# Neural-network predictions for known or invented materials (not first-principles results)

When Li4O16Pt4Sb3Ta (space group P-1, no. 2) is calculated with ML-r2SCAN+U shifted to the HSE06 gap, the Δn at 589 nm is 0.201. When BBiLi3 (space group Cmcm, no. 63) is calculated with ML-r2SCAN meta-GGA, the reflectance at the dip minimum is 32.0 %.